crystal & functional & remark & result \\
\hline
rhombohedral YOF(0001) on top of tetragonal ZnGa$_{2}$S$_{4}$(100) & ML-r2SCAN+rVV10 with HSE06 band edges & - & valence band step from ZnGa$_{2}$S$_{4}$ to YOF 0.5 eV \\
cubic CsCl(100) on top of tetragonal RbN$_{3}$(001) & ML-r2SCAN+rVV10 with HSE06 band edges & - & valence band step from RbN$_{3}$ to CsCl -1.1 eV \\
hexagonal LaBr$_{3}$(10-10) on top of fluorite ThO$_{2}$(110) & ML-r2SCAN+rVV10 with HSE06 band edges & - & valence band step from ThO$_{2}$ to LaBr$_{3}$ -1.7 eV \\
P63/mmc WSe2(0001) on Pnma TaVO5(101) & ML-r2SCAN+rVV10 with HSE06 band edges & - & valence band step from TaVO$_{5}$ to WSe$_{2}$ 3.4 eV \\
rhombohedral InGaZnO$_{4}$(11-20) on top of cubic SiGe(110) & ML-r2SCAN+rVV10 with HSE06 band edges & - & valence band step from SiGe to InGaZnO$_{4}$ -2.9 eV \\
orthorhombic TaVO$_{5}$(100) on top of orthorhombic Ca$_{2}$SnO$_{4}$(010) & ML-r2SCAN+rVV10 with HSE06 band edges & - & valence band step from Ca$_{2}$SnO$_{4}$ to TaVO$_{5}$ -0.5 eV \\
orthorhombic NdGaO$_{3}$(110) on top of rhombohedral LaAlO$_{3}$(10-14) & ML-r2SCAN+rVV10 with HSE06 band edges & 4f levels left out & valence band step from LaAlO$_{3}$ to NdGaO$_{3}$ -0.2 eV \\
spinel Co$_{3}$O$_{4}$(100) on top of α-Bi$_{2}$Ti$_{4}$O$_{11}$(100) & ML-r2SCAN+rVV10 with HSE06 band edges & - & valence band step from Bi$_{2}$Ti$_{4}$O$_{11}$ to Co$_{3}$O$_{4}$ 0.3 eV \\
cubic HfO$_{2}$(110) on top of orthorhombic SrSi$_{6}$N$_{8}$(110), fit 2 & ML-r2SCAN+rVV10 with HSE06 band edges & - & valence band step from SrSi$_{6}$N$_{8}$ to HfO$_{2}$ -1.6 eV \\
orthorhombic Bi$_{2}$SiO$_{5}$(110) on top of tetragonal BiOCl(001) & ML-r2SCAN+rVV10 with HSE06 band edges & - & valence band step from BiOCl to Bi$_{2}$SiO$_{5}$ 2.3 eV \\
I41/a CaZnF4(101) on P63/mmc InGaO3(0001) & ML-r2SCAN+rVV10 with HSE06 band edges & - & valence band step from InGaO$_{3}$ to CaZnF$_{4}$ -1.9 eV \\
trigonal La$_{2}$O$_{2}$S(0001) on top of cubic Gd$_{3}$Ga$_{5}$O$_{12}$(110) & ML-r2SCAN+rVV10 with HSE06 band edges & 4f levels left out & valence band step from Gd$_{3}$Ga$_{5}$O$_{12}$ to La$_{2}$O$_{2}$S 1.3 eV \\
SiO$_{2}$(100) [P4$_{1}$2$_{1}$2] on top of rhombohedral MnTiO$_{3}$(01-12) & ML-r2SCAN+rVV10 with HSE06 band edges & - & valence band step from MnTiO$_{3}$ to SiO$_{2}$ -2.5 eV \\
tetragonal MnO$_{2}$(100) on top of tetragonal CuGaS$_{2}$(110) & ML-r2SCAN+rVV10 with HSE06 band edges & - & valence band step from CuGaS$_{2}$ to MnO$_{2}$ -1.0 eV \\
tetragonal MgF$_{2}$(100) on top of cubic BaF$_{2}$(110) & ML-r2SCAN+rVV10 with HSE06 band edges & - & valence band step from BaF$_{2}$ to MgF$_{2}$ -0.9 eV \\
orthorhombic SrHfO$_{3}$(010) on top of cubic InP(110), fit 2 & ML-r2SCAN+rVV10 with HSE06 band edges & - & valence band step from InP to SrHfO$_{3}$ -2.2 eV \\